ML-r2SCAN+rVV10 with HSE06 band edges predicts that rhombohedral BaTiO₃(11-20)/rhombohedral LaAlO₃(01-12) has a valence offset (film less substrate) of -0.9 eV.

ML-r2SCAN+rVV10 gives amorphous Zr36Ta28Y25W11 oxide (remark: a learned potential made the glass) a density of 6.4 g/cm³.

ML-r²SCAN predicts that a neutral Ru vacancy in AlRu3 [Pm-3m] (Ru-rich) has a formation energy of 1.3 eV.

ML-HSE06 + SOC predicts that the interface of AlPSb (18.75% Sb) with InAlP (81.25% In), coherently strained to (001)-oriented InSb (remark: this method failed a lab check) has a hole barrier from the first layer into the second of 0.2 eV.

ML-HSE06 predicts that H at an interstitial site (Hᵢ) in Bi₄V₂O₁₁ [P-1, no. 2] (remark: further charges may be stable) has a transition level above valence band (+1/0) of 2.1 eV.

ML-r2SCAN+rVV10 predicts that a Mg(0001) contact to 1L-arsenene has a unrelaxed work of separation of 0.5 J/m².

ML-r2SCAN+U predicts that Rb₄Na₆Mn₅F₂₅ [C2, no. 5] has a predicted band gap of 1.7 eV.

ML-r²SCAN gives amorphous Nb38W34Ta23Pb5 oxide (remark: a learned potential made the glass) a static dielectric constant of 16.

ML-HSE06 predicts that the (10-1) surface of Sc2Bi3Sb3S12 [P21/m] (from the bulk band edges) has an ionization potential of 5.6 eV.

ML-r2SCAN+rVV10 gives amorphous Si71Y29 oxynitride with 34% N (remark: a learned potential made the glass) a formation energy of -2.5 eV/atom.

ML-r2SCAN+rVV10 gives ZrSi₂(311) surface [Fddd, no. 70] a work function of 4.0 eV.

ML-r²SCAN predicts that a dilute Hf dopant in Zn [P4₁32, no. 213] has a heat of solution from its element of -0.1 eV.

ML-r²SCAN predicts that NiPd₄Ag₂(130) surface [Cmmm, no. 65] has a work function of 4.7 eV.

ML-r2SCAN+rVV10 predicts that HoScN₂ [R-3m, no. 166] has a shear modulus of 153 GPa.

ML-HSE06 gives Ca2WO4 [Pbam] a static dielectric constant of 14.

ML-r²SCAN gives the Al₃Zn/a-ZrO₂ interface (remark: a learned potential made the glass) a unrelaxed work of separation of 2.0 J/m².